Machine-learning estimates, not calculations

We ran surrogate HSE06 on Cl on O's site next to interstitial vanadium (V, which isn't a vacancy) in monoclinic ZrO2 (P21/c) (remark: shallow levels aren't counted) and found that its donor ionization energy (+/0) is 0.77 eV.
When N on As's site next to interstitial vanadium (V, which isn't a vacancy) in zinc-blende GaAs (F-43m) is calculated with estimated HSE06, the binding energy (positive if they attract) (Fermi level at mid-gap) is 0.35 eV.
When the Ga_Sn-S_O pair in litharge-type SnO is calculated with estimated HSE06, the pair binding energy for a Fermi level at the conduction band's bottom is 0.21 eV.
We ran ML-predicted HSE on a vanadium interstitial paired with a tantalum substitutional on molybdenum in 2H-MoS2 (remark: shallow levels aren't counted) and found that its charge-state transition level (0/+1) under the CBM is 0.21 eV.
We ran ML-predicted HSE06 on C on O's site next to W on Hf's site in m-HfO2 and found that its binding energy (positive if they attract) (C_O(-1) + W_Hf(+1) → C_O–W_Hf(0)) is 2.81 eV.
When a complex of a potassium atom at an interstitial site and a Li_i interstitial in quartz (SiO2) (P3221) is calculated with ML-predicted HSE06 (remark: shallow levels aren't counted), the position of the +2/0 level above the VBM is 5.03 eV.
When the first-neighbour pair formed by Zn occupying one Al site and one Ge atom in place of a host Al atom in rhombohedral LaAlO3 (R-3c) is calculated with ML-estimated HSE06, the binding energy at E_F = the conduction band's bottom is 0.07 eV.
We ran surrogate HSE06 on a complex of Al replacing a Si atom and Au replacing a Si atom in diamond cubic Si and found that its binding energy (positive if they attract) (Al_Si(-1) + Au_Si(+1) + h⁺ → Al_Si–Au_Si(+1)) is 1.27 eV.